AuNpO₆Rb₂ (space group C2/m, no. 12)
functional: ML-DFT-r2SCAN
electron effective mass: 6.2 m_e

Fr₂O₃Si (space group I-42d, no. 122), carriers: holes
functional: ML-HSE06 with spin-orbit coupling where it matters, averaged at 300 K, over all directions
mean hole mass in HSE06: 5.2 mₑ

O₆SnV₂ (space group P2₁, no. 4)
functional: ML-DFT-r2SCAN
remark: without LO-TO splitting
highest zone-center phonon: 779 cm-1

CdS₄Tb₂(210) surface (space group Pnma, no. 62)
functional: ML-DFT-r2SCAN
surface energy: 0.67 J/m2

Ir₂S₁₂Sc₃Y₃ (space group C2/c, no. 15)
functional: ML-DFT-HSE06
estimated band gap: 2.09 eV

In0.25Ga0.75As0.8125Sb0.1875/GaSb on CdSe(001)
functional: ML-HSE06 with spin–orbit coupling
remark: this method failed a lab check
electron barrier from the first layer into the second: 0.73 eV

As₄Ba₄FNa₅O₁₆ (space group I-4, no. 82)
functional: ML-r²SCAN, quasi-harmonic to first order
mean linear thermal expansion at 300 K by r2SCAN: 18.8 10⁻⁶/K

CuGe₃Pd₂S₁₀Tl₂ (space group P-1, no. 2)
functional: ML-r²SCAN+rVV10
estimated band gap: 0.46 eV

(S3AsN3BrF7)(S3AsN3F8)3 (space group P1), (-212) surface
functional: ML-r²SCAN+rVV10
surface energy: 0.15 J/m2

BaAg2TiSe3S (space group Pmn21)
functional: ML-r²SCAN+rVV10
hole mass: 0.64 m_e

NiPdCuGa (space group F-43m)
functional: ML-DFT-r2SCAN
plasma frequency: 6.69 eV

Al₉FeO₂₂P₄ (space group Cmcm, no. 63)
functional: ML-r²SCAN+U
shear modulus: 97 GPa

Ir₈S₁₁Si₁₃Sn (space group P1, no. 1)
functional: ML-DFT-r2SCAN
formation energy: -0.64 eV/atom

B₂₂C₂₂Li (space group P-1, no. 2)
functional: ML-r²SCAN+rVV10
shear modulus: 122 GPa

interface of NaSbO₃ with BaSnO₃, pseudomorphic on KTa₀.₇₅Nb₀.₂₅O₃(001)
functional: an ML model of a dielectric-dependent hybrid with spin–orbit coupling
remark: this method failed a lab check
electron barrier from the first layer into the second: 0.88 eV

amorphous SiO₂/HfO₂ stack with an oxide layer whose cations are 75% lanthanum and 25% vanadium
functional: ML-DFT-r2SCAN
remark: a learned potential made the glass; this method failed a lab check; the HfO2 is largely crystalline
threshold shift: -0.502 V

Ta6Os12Ge5AlB24 (space group Pmmm)
functional: ML-DFT-r2SCAN
estimated band gap: 0.00 eV

BaP3 (space group C2/m), Ge on P's site
functional: ML-DD-RSH-CAM
remark: further charges may be stable
transition level above valence band (0/-1): 0.43 eV

Al₂Hf₂N₅Rb (space group P-3m1, no. 164)
functional: ML-r²SCAN+rVV10
estimated band gap: 1.58 eV

YPt2Al3 (space group C2/m)
functional: ML-DFT-r2SCAN
plasma frequency: 4.04 eV

glassy SiO₂–Al₂O₃–B₂O₃ (63.9 mol% SiO₂, 24.5 mol% Al₂O₃, 11.6 mol% B₂O₃)
functional: ML-r²SCAN+rVV10
remark: a learned potential made the glass
Young's modulus: 72 GPa

Ir₉Mg₂Zn (space group P-6, no. 174)
functional: ML-r²SCAN, quasi-harmonic to first order
mean linear thermal expansion at 300 K by r2SCAN: 8.5 10⁻⁶/K

Ir₄O₈Rb (space group C2/m, no. 12)
functional: ML-DFT-r2SCAN
shear modulus: 42.0 GPa

Ba₄Mn₂Se₁₀Si₉Sn₂ (space group P-1, no. 2), neutral vacancy on the manganese sublattice, Mn-rich
functional: ML-r²SCAN+rVV10
formation energy: 1.51 eV